Rough figures, taken from calculations and perturbed at random

At the approximate HSE06 level, F at a site normally held by O immediately neighbouring one S atom in place of a host O atom in monoclinic HfO2 (remark: F_O–S_O(+7) is lower with its parts further apart; F_O–S_O(+7) may not be converged; F_O–S_O(+5) may not be converged; a level of F_O–S_O may be missing) shows a transition level for +7/+5 relative to the VBM of 0.81 eV.
At the approximate HSE06 level, an empty O lattice site paired with substitutional Y on the Al site at nearest-neighbour distance in α-Al2O3 shows a +2/+1 level, VBM-referenced of 3.54 eV.